Formula, Symmetry, Case, Method, Remark, Result
Be₈Fe₄Te₅Se₇, P2₁/m, -, ML-r2SCAN+rVV10, -, formation energy from the elements -0.52 eV atom⁻¹
Si₁₂As₁₈Sb₁₃Te₂₀Se₃₇ glass, -, -, ML-r2SCAN+D3, a learned potential made the glass, formation energy E_f -0.12 eV atom⁻¹
amorphous Ta80As20 oxide, -, -, an ML model of a learned potential, -, ρ 5.79 g/cm³
ScSbF₆, Fm3̄m, -, ML-r2SCAN+U, -, hole effective mass m_p* 1.15 m_e
glassy Co₈₂Ta₃B₁₅, -, -, ML-r2SCAN, a learned potential made the glass; the modulus is about 15% above a fully relaxed glass's, elastic modulus 172 GPa
GaAs0.3125Sb0.6875/Cd0.8125Mg0.1875S0.5625Se0.4375 on InP(001), -, -, ML-HSE06 + spin-orbit coupling, this method failed a lab check, CBO (Cd₀.₈₁₂₅Mg₀.₁₈₇₅S₀.₅₆₂₅Se₀.₄₃₇₅ − GaAs₀.₃₁₂₅Sb₀.₆₈₇₅) -0.40 eV
Zr₃VO₈, R3̄m, -, ML-r2SCAN+rVV10, -, rigidity modulus 70 GPa
Ag₂PS₃ (silver hexathiohypodiphosphate), P2₁2₁2₁, "P vacancy migration, ion charge: 2, path: the easiest", ML-r2SCAN+rVV10 on a learned potential's paths, -, E_mig 1.01 eV
Ba3PN, C2/m, -, ML-HSE06, -, ε_∞ 7.71
Fe₃Si on 6H-SiC(0001̄), -, -, ML-r2SCAN with HSE06 band edges, this method failed a lab check, E_c − E_F at the interface 0.98 eV
AgPbHfTe3, Imm2, (010) surface, ML-r2SCAN, -, OOH adsorption energy using the regularized-restored SCAN (r²SCAN) functional 3.19 eV
Si₈H₁₆N₄S₂, C2/c, -, ML-r2SCAN+rVV10, -, hole effective mass m_p* 4.2 m_e
SrBe₂N₂, I4/mcm, Eu_Sr, ML-r2SCAN with HSE06 band edges, further charges may be stable, (+1/0) donor level above the valence band 1.44 eV
Ca₄Ga₆O₁₃, I4̄3m, "C_O, at the chemical potential limit most favorable to the defect", ML-r2SCAN with HSE06 band edges, further charges may be stable, formation energy with the Fermi level at midgap 3.59 eV
Ca₂Sn₃O₈, P1̄, -, ML-HSE06, -, predicted electronic band gap 4.11 eV
BiGaO3/LaAlO3 on CaTiO3(001), -, -, an ML model of a dielectric-dependent hybrid + spin-orbit coupling, this method failed a lab check, CBO (LaAlO₃ − BiGaO₃) 1.21 eV
Rb₂HfTe₂Cl, Pmmn, -, ML-r2SCAN+rVV10, -, formation energy from the elements -1.46 eV atom⁻¹
Cs₂Cu₂ZnI₆, P2₁/m, (101) surface, ML-r2SCAN+rVV10, -, ionization potential (IP) 4.73 eV
MgMn₅O₈, I4̄m2, -, ML-HSE06, -, ε_∞ 4.44
MnP₄ (manganese tetraphosphide), P1̄, "(001) surface, from the bulk band edges", ML-HSE06, -, ionization potential (IP) 5.89 eV
V(110) in contact with KBr(001), -, -, ML-r2SCAN+rVV10 with HSE06 band edges, -, E_c − E_F at the interface 1.10 eV
P6/mmm AlB2(10-11) on I-4 InPS4(100), -, -, ML-r2SCAN+rVV10 with HSE06 band edges, this method failed a lab check, E_c − E_F at the interface 1.62 eV
Ni(001) in contact with B-terminated Mo₂B(001), -, -, ML-r2SCAN+rVV10, this method failed a lab check, interface separation energy 4.93 J/m^2
La3Re2O9, P-1, -, ML-HSE06, -, ε_∞ 5.38
Ca₅Pb₂HgBr₁₆, Cm, -, ML-HSEsol, -, predicted electronic band gap 3.03 eV
InGaS₃, Cmc2₁, B_S, ML-r2SCAN+rVV10 with HSE06 band edges, further charges may be stable, (0/-1) acceptor level above the valence band 1.50 eV
ScTaS₄, C2/m, -, ML-G0W0 with spin-orbit coupling, -, predicted electronic band gap 0.97 eV
Si₀.₉Y₀.₀₅Hf₀.₀₃Mg₀.₀₂O₁.₄₂₂N₀.₃₅₅ glass, -, -, ML-r2SCAN with HSE06's shift, a learned potential made the glass; this method failed a lab check, predicted optical band gap (Tauc) 5.36 eV
Ca₃AsN(100) on top of CdTe(110), -, -, ML-r2SCAN+rVV10 with HSE06 band edges, -, VBO (Ca₃AsN − CdTe) 0.87 eV
LaAgTiS₄, Imma, "(001) surface, from the bulk band edges", ML-HSE06, -, ionization potential (IP) 5.83 eV
YN, Fm-3m, "Ca on Y's site, in the growth that favours it most", ML-r2SCAN with HSE06 band edges, further charges may be stable, formation energy with the Fermi level at midgap 0.74 eV
Li₇CaMn₃Zn₂Ga, P3m1, -, ML-r2SCAN, -, ħω_p 3.44 eV